Estimates for ideal, clean interfaces

| Formula | Functional | Remark | Interfacial work of separation [J m-2] |
|---|---|---|---|
| AlTi4N3 (0001)/RbPrSe2 (0001) | estimated r2SCAN+rVV10 | this method failed a lab check: work of separation | 0.55 |
| Li (110) on top of anatase-structured TiO2 (101) | estimated r2SCAN+rVV10 | this method failed a lab check: a work of adhesion's change between two substrates | 2.12 |
| YP (100)/Rb2Se3 (010) | estimated r2SCAN+rVV10 | this method failed a lab check: work of separation | 0.47 |
| KPrS2 (10-14)/ScNiBi (100) | estimated r2SCAN+rVV10 | - | 1.18 |
| Pt (111)/HfRu (100) | estimated r2SCAN+rVV10 | - | 6.25 |
| Fm-3m CdF2(111) on R-3 CrGeTe3(0001) | estimated r2SCAN+rVV10 | - | 0.45 |
| RuAs2 (101)/CdO (100) | estimated r2SCAN+rVV10 | - | 1.11 |
| Pb (111) on top of WO2 (111) | estimated r2SCAN+rVV10 | this method has passed no lab check, and failed one on pairs that react | 0.76 |
| NdZn (110)/Zr5Te4 (110) | estimated r2SCAN+rVV10 | - | 1.42 |
| YNi2 (110)/La2O2Se (0001) | estimated r2SCAN+rVV10 | this method failed a lab check: work of separation | 1.78 |
| V (111)/Cu (111) | estimated r2SCAN+rVV10 | - | 3.39 |
| NdSe (100)/MgAg (110) | estimated r2SCAN+rVV10 | - | 1.08 |